Estimates, from a fitted model

One useful number: Nd0.06La1.94O3 has an ML-estimated room-temperature thermal conductivity of 0.0386 W/(cm K).
Likewise, Er6CoSe2 possesses an ML-estimated coefficient of thermal conductivity of 0.81 W/(m K).